Estimated by a model fitted to DFT

polar orthorhombic HfO2, complex of Lu on the Hf site and a missing O atom
functional: ML-HSE06
pair binding energy at total charge -3: -0.13 eV